Values estimated by a neural network.

[ML-r2SCAN with hybrid band edges] 1L-WSe2 covered by a-La0.8Al0.2O1.29N0.14 (remark: a learned potential made the glass; this method failed a lab check): electron barrier = 2.73 eV
[ML-r2SCAN with hybrid band edges] 1L-MoS2 covered by a-Al0.8Zn0.2O1.4 (remark: a learned potential made the glass; this method failed a lab check): electron barrier = 1.91 eV